Rh3AuZn [C2/c] by ML-r²SCAN → interband ε2 (1.5 eV) 46.7
TiScAs [P-62m] by ML-r²SCAN → interband ε2 (1.5 eV) 26.8
Ti3Zr2Si3 [P6_3/mcm] by ML-r²SCAN → interband ε2 (1.5 eV) 26.2
Mg2Ni3As [R-3m] by ML-r²SCAN → interband ε2 (1.5 eV) 22.4
Sr2ZnPd6Si [C2/m] by ML-r²SCAN → interband ε2 (1.5 eV) 17.3
Sc8SnSb3Se4 [R-3m] by ML-r²SCAN → interband ε2 (1.5 eV) 11.0
Mn10CoNi4Ir4Rh [Pmma] by ML-r²SCAN → interband ε2 (1.5 eV) 30.4
Nd4CPb2S [P2/m] by ML-r2SCAN+rVV10 → interband ε2 (1.5 eV) 15.1